A fitted model's guesses.

Ac1 Fe2 H6(20-21) slab (space group P-6m2, no. 187); ML-r²SCAN; γ_surf 0.93 J m⁻²